Neural-network predictions for known or invented materials.

[ML-r2SCAN with HSE06 band edges] scheelite-type CaWO4, Nb_W center (remark: further charges may be stable): E(0/-) - E_VBM = 1.42 eV
[ML-r2SCAN with HSE06 band edges] As6 N12 O1 Zn4 (space group I-43m), N_i center (remark: further charges may be stable): E(0/-) - E_VBM = 2.54 eV